tetragonal YPO₄ [I4₁/amd], Al_{Y} center by ML-HSE06 (remark: further charges may be stable) -> trap level E_t − E_v (-/0) 6.0 eV
orthorhombic zinc manganese vanadium nitride ZnMnVN₃ [C222₁], Co_{N} center by ML-r²SCAN with HSE06 band edges (remark: further charges may be stable) -> trap level E_t − E_v (-/0) 1.5 eV
monoclinic copper zinc scandium sulfide Cu₂ZnSc₂S₅ [Cm], Zn_{Sc} center by ML-r²SCAN with HSE06 band edges (remark: further charges may be stable) -> trap level E_t − E_v (-/0) 0.1 eV
orthorhombic Lu₃O₄Br [Cmcm], Ba_{O} center by ML-DD-RSH-CAM (remark: further charges may be stable) -> trap level E_t − E_v (-/0) 6.0 eV
Sr2CaBiP [P21/m], Ca vacancy by ML-r²SCAN+rVV10 with HSE06 band edges (remark: further charges may be stable) -> trap level E_t − E_v (-/0) 0.3 eV
cubic calcium fluoride CaF₂ [F4̄3m], V_{F} center by ML-DD-RSH-CAM (remark: further charges may be stable) -> trap level E_t − E_v (-/0) 9.3 eV
orthorhombic strontium zinc sulfide Sr₂ZnS₃ [Pnma], Zn_{S} center by ML-r²SCAN with HSE06 band edges (remark: further charges may be stable) -> trap level E_t − E_v (-/0) 2.8 eV
half-Heusler PtDySb, N_{Sb} center by ML-HSE06 (remark: further charges may be stable; 4f levels left out) -> trap level E_t − E_v (-/0) 0.2 eV